Estimated by a model fitted to DFT

| compound | method | remark | work of separation [J/m^2] |
|---|---|---|---|
| tetragonal TiAlN2(001) [rock salt (100)] covered by cubic TbMg(110) | surrogate r²SCAN+rVV10 | - | 2.1 |
| hexagonal Ti2AlN(0001) covered by cubic ScAl3(111) | surrogate r²SCAN+rVV10 | - | 4.3 |
| Pm-3m NbRh3(100) on R-3m SrCN2(11-20) | surrogate r²SCAN+rVV10 | this method failed a lab check: work of separation | 1.2 |
| tetragonal Gd2BiO2(101) covered by hexagonal WB2(10-12) | surrogate r²SCAN+rVV10 | - | 1.7 |
| Li2O(110) with a Cu(001) overlayer | surrogate r²SCAN+rVV10 | this method failed a lab check: a work of adhesion's change between two substrates | 1.1 |
| tetragonal ScPO4(100) covered by rhombohedral AgScO2(0001) | surrogate r²SCAN+rVV10 | - | 0.7 |
| P63/mmc Nb2GaC(0001) on R-3c TeO3(0001) | surrogate r²SCAN+rVV10 | this method failed a lab check: work of separation | 7 |
| Fm-3m K2Se(110) on Pnma NdGaO3(100) | surrogate r²SCAN+rVV10 | - | 1 |
| cubic SrHg(110) covered by hexagonal La(0001) | surrogate r²SCAN+rVV10 | - | 1.5 |
| tetragonal Nb21S8(110) covered by trigonal HfTe2(0001) | surrogate r²SCAN+rVV10 | - | 1.6 |
| trigonal CaSb2O6(10-12) covered by trigonal Rb2PtC2(10-10) | surrogate r²SCAN+rVV10 | - | 0.8 |
| orthorhombic Si2N2O(110) covered by cubic Nb3Au(110) | surrogate r²SCAN+rVV10 | this method failed a lab check: work of separation | 3 |